Rough figures, taken from calculations and perturbed at random.

With exchange and correlation described by approximate r2SCAN, the lowest total energy found for defects 3.64 Å apart minus that of the nearest pair in the +1 charge state for the complex formed by a Ga atom occupying an Al lattice site and an O atom occupying a N lattice site in wurtzite AlN is about -0.14 eV.
Checked the approximate r2SCAN segregation energy from bulk Si for interstitial bromine at the interface of germanium grown on (001)-oriented silicon (0.84×10¹⁴ atoms/cm²) and got -0.3 eV.
The table lists the approximate r2SCAN lowest total energy found for defects 2.95 Å apart minus that of the nearest pair in the +1 charge state for P on C's site next to Sn on C's site in C (Fd-3m) as about -2.96 eV.
When crystalline Hf3YC4 on amorphous ZrO2 with 7 O/nm² between them (remark: a learned potential made the glass; doubtful) is treated with approximate r2SCAN with HSE06 band edges, the ΦBp is about 3.79 eV.
Evaluating the CBM of WTeS relative to PtS₂ for monolayer WTeS stacked on monolayer PtS₂ with approximate r2SCAN+rVV10 with HSE06 band edges gives about 0.4 eV.
The VBM of GaTe relative to PbBi₂Te₄ for monolayer PbBi₂Te₄ stacked on monolayer GaTe (remark: this method failed a lab check: barrier for holes), according to approximate r2SCAN+rVV10 with HSE06 band edges, is about 0.2 eV.
We consider Al- or In-site Fe at the In₀.₅Al₀.₅As-on-InP(001) interface (1.43×10¹⁴ atoms/cm²), for which the approximate HSE06 relative energy ΔE at the substitutional In site in the third atomic layer of InP (main interface site taken as zero) is about -0.03 eV.
The short answer is that the approximate HSE06 association energy (energy released on pairing) for neutral defects for the complex formed by a Cd atom occupying an In lattice site and a Cd atom occupying an In lattice site in ZB InP (remark: the host may rearrange around Cd_In–Cd_In(0)) is 0.0 eV.
Estimated lowest total energy found for defects 4.34 Å apart minus that of the nearest pair in the -1 charge state for a vacancy of Al next to a vacancy of O in rhombohedral LaAlO3 (R-3c) (approximate r2SCAN): 0.93 eV.
The approximate HSE06 data give the association energy (energy released on pairing) for neutral defects for the complex formed by an interstitial F atom and an interstitial H atom in baddeleyite-type HfO₂ (remark: F_i–H_i can rearrange into a lower defect; the host may rearrange around F_i(0); F_i can rearrange into a lower defect) as about 5.07 eV.
With approximate r2SCAN, the lowest total energy found for defects 4.78 Å apart minus that of the nearest pair in the +1 charge state for Al on Ga's site next to F on O's site in InGaZnO4 (P2/m, an ordered alloy) is about 0.05 eV.
